ML-r2SCAN gives ScNb₂Zn₁₀Pd₆Au₁₂ (Fmmm) a formation energy of -0.36 eV/atom.
ML-r2SCAN gives Ta₅RuPt₄ (P4/mmm) a formation energy of -0.61 eV/atom.